ML estimates for possibly hypothetical materials (not calculations)

Compound, Symmetry, System, Theory, Remark, Result
orthorhombic ScInTe2(001), Amm2, -, ML-r²SCAN+rVV10, -, specific surface energy 0.40 J/m²
amorphous Ga0.19Ge0.15Se0.66, -, -, ML-r²SCAN+D3, a learned potential made the glass, estimated bandgap without tail states 1.66 eV
triclinic C4H10BaN8O6, P-1, V_{H}, ML-HSE06, further charges may be stable, transition level ε(0/−) measured from the VBM 2.26 eV
P6/mmm TaB2(10-11) on I41/amd TbPO4(100), -, -, ML-r²SCAN+rVV10, this method failed a lab check, interfacial work of separation 0.89 J/m²
Pt(111) bonded to anti-anatase-type Mo2N(100), -, -, ML-r²SCAN+rVV10, this method failed a lab check, interfacial work of separation 4.07 J/m²
rutile IrO2(110)/tetragonal ZrO2(100) junction, -, -, ML-r²SCAN+rVV10, this method failed a lab check, interfacial work of separation 2.00 J/m²
CaMoO4, I41/a, "F on O's site, in the growth that favours it most", ML-r²SCAN with HSE06 band edges, further charges may be stable, formation energy for E_F in the middle of the band gap 0.21 eV
K2Co(SO4)2·6H2O, P21/c, -, ML-r²SCAN+U, -, ΔE_f -1.45 eV/atom
K12Ba7O19(O2), P1, -, ML-r2SCAN, -, estimated band gap E_g 2.15 eV
monoclinic SnPt(CN2)Cl2, Cm, -, ML-HSE06, -, estimated band gap E_g 2.28 eV
InAlAs2(001)–RhSn interface, -, -, ML-r²SCAN with HSE06 band edges, this method failed a lab check, E_c − E_F at the interface 0.59 eV
Rb2PdO2Cl4, C2/m, "(100) surface, from the bulk band edges", ML-r²SCAN+rVV10, -, valence band maximum below the vacuum level 6.27 eV
NaCl-type ThSe(100) contact on cubic Li2S(111), -, -, ML-r²SCAN+rVV10 with HSE06 band edges, this method failed a lab check, E_c − E_F at the interface 0.81 eV
largely disordered PtMg on amorphous HfO2, -, -, ML-r2SCAN, a learned potential made the glass; this method failed a lab check, "effective gate work function φ_m,eff 3.93 eV"
amorphous Zr52Na26Mg14Ta8 oxide, -, -, ML-r²SCAN+rVV10, a learned potential made the glass, elastic modulus 102 GPa
monoclinic KNa2Y4BO11, P21, -, ML-r2SCAN, without LO-TO splitting, highest-frequency Γ mode without LO–TO splitting 1350 cm-1